Machine-learning estimates, not calculations

Crystal; Symmetry; System; Theory; Remark; Result
alpha-Al2O3; R-3c; Li on Al's site next to Sn on Al's site; estimated HSE06; shallow levels aren't counted; 0/-1 level relative to the VBM 1.07 eV
diamond cubic Si; -; 1NN complex of an extra Li atom between lattice sites with the Ni_i defect; ML-HSE06; -; binding energy for all-neutral constituents 0.08 eV